Estimates, from a fitted model

ML-estimated linear thermal expansion coefficient [10⁻⁶/K]:
ZnAl2Ge2O8 = 2.7
SmSeI [R-3m, #166] = 17.0
Sr2Rb3Br7 = 33.7
Ba2SrSeO6 = 12.4
NaBe4V3O12 [I-42d, #122] = 11.7
KY(SO4)2 (potassium yttrium double sulfate) = 17.8
Ti3MnSi4 = 10.9
Li5Fe4Se3O13 = 15.6
Tl2Mn2Se7 = 14.2
Fe2Pt = 10.0
Sr4Hf3O10 = 7.9
SmCrSeO6 = 7.2
Co1.9Ir0.1B = 11.1
ReSn3 = 11.7
Co0.77Zn0.23O = 12.4
Co0.34Fe2.66O4 = 10.0
Sr2GdN2F = 12.6
Rb6Te3Pb2S2O20 = 18.8
CaCu3Ti3.78Mn0.22O12 = 9.5
Mn2.92Fe0.08O4 = 9.2
CdAgSb = 21.5
Na4MnZrO6 = 17.2
CaRh2(P2O7)2 = 8.1